compound  space group  case  method  median speed (heat carriers) [km/s]
Li2WSiN4  I-42m  at 300 K  ML-DFT (r2SCAN)  3.7